Surrogate-model predictions

According to ML-r2SCAN+rVV10, a film of Nb4N5 (001) (I4/m) on OsAl2 (001) (I4/mmm) (remark: this method failed a lab check: work of separation) has an ideal work of separation (W_sep) of 2.4 J m⁻². At the ML-r2SCAN+rVV10 level, a film of LaZn5 (11-21) (P6/mmm) on Ca3SnO (100) (Pm-3m) (remark: this method failed a lab check: work of separation) shows an ideal work of separation (W_sep) of 1.2 J m⁻². At the ML-r2SCAN+rVV10 level, a film of Ge2As2Te5 (0001) (P-3m1) on NiCl2 (0001) (R-3m) shows an ideal work of separation (W_sep) of 0.2 J m⁻². According to ML-r2SCAN+rVV10, I-43d Y2C3(110) on P63/mmc Os(0001) has an ideal work of separation (W_sep) of 2.9 J m⁻². At the ML-r2SCAN+rVV10 level, a film of TiSe (10-10) (P63/mmc) on Na2S5 (001) (Pnma) (remark: this method failed a lab check: work of separation) shows an ideal work of separation (W_sep) of 1.3 J m⁻². At the ML-r2SCAN+rVV10 level, a film of TaB (010) (Cmcm) on LaS (100) (Fm-3m) shows an ideal work of separation (W_sep) of 2.2 J m⁻². At the ML-r2SCAN+rVV10 level, a film of Ti5Al2C3 (0001) (R-3m) on TeO2 (100) (P41212) (remark: this method failed a lab check: work of separation) shows an ideal work of separation (W_sep) of 6.4 J m⁻². According to ML-r2SCAN+rVV10, the interface between Sn (100) and CrB-structured NbB (111) (remark: this method has passed no lab check, and failed one on pairs that react) has a separation work of 2.4 J m⁻². According to ML-r2SCAN+rVV10, a film of PrNbO4 (22-1) (C2/c) on Bi2Sn2O7 (110) (Fd-3m) has an ideal work of separation (W_sep) of 1.1 J m⁻². At the ML-r2SCAN+rVV10 level, a film of Ru (10-10) (P63/mmc) on Nb4O5 (101) (P42/nmc) shows an ideal work of separation (W_sep) of 2.9 J m⁻². At the ML-r2SCAN+rVV10 level, a film of Ni2Si (001) (Pnma) on Ag (110) (Fm-3m) shows an ideal work of separation (W_sep) of 2.6 J m⁻². According to ML-r2SCAN+rVV10, a film of YCo5 (11-21) (P6/mmm) on KBiS2 (10-14) (R-3m) (remark: this method failed a lab check: work of separation) has an ideal work of separation (W_sep) of 2.2 J m⁻². According to ML-r2SCAN+rVV10, a film of TaSi2 (10-11) (P6422) on Ac (111) (Fm-3m) has an ideal work of separation (W_sep) of 2.6 J m⁻². At the ML-r2SCAN+rVV10 level, a film of SrAg5 (0001) (P6/mmm) on Ti3AlN (111) (Pm-3m) shows an ideal work of separation (W_sep) of 2.6 J m⁻². At the ML-r2SCAN+rVV10 level, a film of BaAg2 (011) (Imma) on Mo2B (101) (I4/mcm) shows an ideal work of separation (W_sep) of 1.9 J m⁻². At the ML-r2SCAN+rVV10 level, C2/m Ni3Sn4(100) on Pm-3m FeCo(110) shows an ideal work of separation (W_sep) of 3.2 J m⁻². At the ML-r2SCAN+rVV10 level, a film of BaNb4O6 (001) (P4/mmm) on AlAs (100) (F-43m) (remark: this method failed a lab check: work of separation) shows an ideal work of separation (W_sep) of 1.6 J m⁻². According to ML-r2SCAN+rVV10, a film of Ti3Al (10-10) (P63/mmc) on Ta2N (11-2-1) (P-31m) has an ideal work of separation (W_sep) of 4.3 J m⁻². According to ML-r2SCAN+rVV10, P-6m2 NbN(10-12) on P4/mmm FePt(001) has an ideal work of separation (W_sep) of 4 J m⁻². At the ML-r2SCAN+rVV10 level, a film of WC (10-10) (P-6m2) on Ti (0001) (P63/mmc) shows an ideal work of separation (W_sep) of 6.4 J m⁻². At the ML-r2SCAN+rVV10 level, a film of YSi (010) (Cmcm) on Li (111) (Im-3m) shows an ideal work of separation (W_sep) of 1.3 J m⁻². According to ML-r2SCAN+rVV10, a film of Hf3AlN (021) (Cmcm) on SnS (100) (Pnma) (remark: this method failed a lab check: work of separation) has an ideal work of separation (W_sep) of 2.1 J m⁻². According to ML-r2SCAN+rVV10, P63/mmc Hf(10-10) on Fm-3m SrS(100) (remark: this method failed a lab check: work of separation) has an ideal work of separation (W_sep) of 1.3 J m⁻². According to ML-r2SCAN+rVV10, a film of ZnGeN2 (010) (Pna21) on CaMnO3 (010) (Pnma) has an ideal work of separation (W_sep) of 2.9 J m⁻². According to ML-r2SCAN+rVV10, a film of Pd7Se2 (001) (P21/c) on Hf5Ge3 (10-10) (P63/mcm) has an ideal work of separation (W_sep) of 4.1 J m⁻². According to ML-r2SCAN+rVV10, Im-3m Na(111) on P4/mmm TaRu(111) has an ideal work of separation (W_sep) of 1.8 J m⁻². According to ML-r2SCAN+rVV10, a film of K (100) (Im-3m) on PtSn (10-10) (P63/mmc) has an ideal work of separation (W_sep) of 1.2 J m⁻². At the ML-r2SCAN+rVV10 level, a film of In4Sn3O12 (001) (P-1) on Hf2N2S (0001) (P-3m1) shows an ideal work of separation (W_sep) of 1.8 J m⁻². According to ML-r2SCAN+rVV10, P63/m Nb3Te4(10-10) on P-4m2 HgCdTe2(100) [zincblende (110)] (remark: this method failed a lab check: work of separation) has an ideal work of separation (W_sep) of 0.8 J m⁻². According to ML-r2SCAN+rVV10, Pnnm CuSe2(101) on Fm-3m Cu(111) has an ideal work of separation (W_sep) of 1.8 J m⁻². At the ML-r2SCAN+rVV10 level, the interface between CuZn (110) and SiO2 (111) (α-cristobalite type) (remark: this method failed a lab check: a work of adhesion's change between two substrates) shows a separation work of 0.6 J m⁻². According to ML-r2SCAN+rVV10, P-3m1 Ta2C(0001) on Im-3m Cr(111) has an ideal work of separation (W_sep) of 3.9 J m⁻².